Hi all, just a reminder that the ML-estimated static dielectric constant of Eu1 Nb1 O6 Ti1 (Pnma, orthorhombic) is 38.8.